Approximate values from a learned model for known or invented materials (not first-principles results).

crystal & space group & theory & static dielectric constant κ \\
\hline
Sc₇Ta₃O₁₈ & P1, triclinic & ML-r2SCAN & 26.8 \\
GaSi₃C₃N & Pm, monoclinic & ML-r2SCAN & 10.1 \\